Output of a DFT surrogate (not simulated directly):

Calculations on cubic Li2S (110)/cubic LiZn (110), coincidence cell 3 with ML-r2SCAN+rVV10 (remark: this method failed a lab check) yield a separation work of 1.07 J/m².
With ML-r2SCAN+rVV10, we obtain for B2 HoHg (100)/orthorhombic Sr2Sn (001) (remark: this method failed a lab check) a separation work of 1.38 J/m².